Predictions of a model fitted to DFT for real and hypothetical materials (not simulated directly)

amorphous Fe62B22Zr16 / ML-r²SCAN (remark: a learned potential made the glass) / mean coordination: 12
amorphous Ga32Ge11Sb14Te43 / ML-r²SCAN+rVV10 (remark: a learned potential made the glass) / mean coordination: 3
amorphous Si71C29 (ρ = 1.514 g/cm³) / ML-r²SCAN+rVV10 (remark: a learned potential made the glass; the potential biases the coordination) / mean coordination: 4
amorphous Ge48As19Se33 / ML-r²SCAN+rVV10 (remark: a learned potential made the glass) / mean coordination: 3